Surrogate-model predictions

At the surrogate r2SCAN+rVV10 level, P4/mmm MnGa(001) on Amm2 BaTiO3(100) (remark: this method failed a lab check: work of separation) shows a work of separation of 2.59 J/m^2.
According to surrogate r2SCAN+rVV10, P6_3/mmc chromium aluminum carbide (0001) deposited on I4/mmm indium(001) has a work of separation of 2.98 J/m^2.
According to surrogate r2SCAN+rVV10, Fm-3m iridium(111) deposited on Pm-3m ScPt3(111) has a work of separation of 4.28 J/m^2.
At the surrogate r2SCAN+rVV10 level, Im-3m Na(110) on F-43m ZnSe(110) (remark: this method failed a lab check: work of separation) shows a work of separation of 0.69 J/m^2.